Estimated by a model fitted to DFT

β-Si3N4, Cr–Ta defect pair (Cr_i–Ta_Si) by surrogate HSE06 hybrid DFT => Eb for Ta_Si^1+ + Cr_i^2+ → (Ta_Si–Cr_i)^3+ (isolated defects minus complex) -0.84 eV
wurtzite GaN (P63mc), Y on Ga's site next to a vacancy of N by surrogate HSE06 hybrid DFT => Eb for Y_Ga^0 + Va_N^1+ → (Y_Ga–Va_N)^1+ (isolated defects minus complex) 0.46 eV
A-type La2O3, S–C defect pair (S_O–C_O) by surrogate HSE06 hybrid DFT => Eb for neutral pair from neutral constituents (isolated defects minus complex) 1.29 eV
ZrSiO4 (I41/amd), B on Zr's site next to Ca on Si's site by estimated HSE06 hybrid DFT => Eb for B_Zr^0 + Ca_Si^0 → (B_Zr–Ca_Si)^0 (isolated defects minus complex) 2.44 eV
monoclinic HfZrO4 (Pc), Ga–Cd defect pair (Ga_Zr–Cd_Zr), ordered arrangement of the alloy atoms by estimated HSE06 hybrid DFT => Eb for Cd_Zr^1+ + Ga_Zr^1+ → (Cd_Zr–Ga_Zr)^2+ (isolated defects minus complex) 0.65 eV
Ge, Si–O defect pair (Si_Ge–O_Ge) by ML-estimated HSE06 hybrid DFT => Eb for Fermi level in the middle of the gap (isolated defects minus complex) 0.48 eV
C-type Y2O3, K–Zr defect pair (K_i–Zr_Y) by estimated HSE06 hybrid DFT => Eb for Zr_Y^0 + K_i^1+ → (Zr_Y–K_i)^1+ (isolated defects minus complex) 0.24 eV
HfO2 (Pca21), C on O's site next to Li on Hf's site by ML-predicted HSE06 hybrid DFT => Eb for C_O^6+ + Li_Hf^3- → (C_O–Li_Hf)^3+ (isolated defects minus complex) 4.96 eV
rutile SnO2 (P4_2/mnm), Sb–C defect pair (Sb_Sn–C_O) by ML-estimated HSE06 hybrid DFT => Eb for C_O^4+ + Sb_Sn^1+ → (C_O–Sb_Sn)^5+ (isolated defects minus complex) -0.86 eV
4H-SiC (P6_3mc), Ta–B defect pair (Ta_C–B_Si) by ML-predicted HSE06 hybrid DFT => Eb for B_Si^0 + Ta_C^1+ → (B_Si–Ta_C)^1+ (isolated defects minus complex) 2.46 eV
wurtzite ZnO (P63mc), Sr on Zn's site next to a vacancy of Zn by surrogate HSE06 hybrid DFT => Eb for Sr_Zn^0 + Va_Zn^1- → (Sr_Zn–Va_Zn)^1- (isolated defects minus complex) 0.64 eV
ZnTe, F–Ag defect pair (F_i–Ag_Zn) by ML-HSE06 hybrid DFT => Eb for Ag_Zn^0 + F_i^0 → (Ag_Zn–F_i)^0 (isolated defects minus complex) 0.37 eV
InGaZnO4 (P2/m), Ta on Zn's site next to Y on Ga's site, an ordered alloy by ML-HSE06 hybrid DFT => Eb for Ta_Zn^1+ + Y_Ga^0 → (Ta_Zn–Y_Ga)^1+ (isolated defects minus complex) 0.17 eV
hafnon (HfSiO4), Sc–N defect pair (Sc_Si–N_O) by surrogate HSE06 hybrid DFT => Eb for N_O^0 + Sc_Si^1- → (N_O–Sc_Si)^1- (isolated defects minus complex) 0.09 eV
InP, F–Li defect pair (F_i–Li_In) by estimated HSE06 hybrid DFT => Eb for neutral pair from neutral constituents (isolated defects minus complex) 1.59 eV
theta-Al2O3, N–Fe defect pair (N_i–Fe_Al) by ML-predicted HSE06 hybrid DFT => Eb for Fe_Al^0 + N_i^1+ → (Fe_Al–N_i)^1+ (isolated defects minus complex) 0.32 eV